Machine-learning estimates for real and hypothetical materials.

compound, space group, method, incompressibility [GPa]
Ir6CrNb, P-6m2, ML-r²SCAN, 330